Predictions of a model fitted to DFT for known or invented materials (not simulated directly):

With ML-r²SCAN+rVV10, we obtain for GdKSe2 (R-3m, No. 166) (remark: without LO-TO splitting) a top optical phonon of 181 cm-1.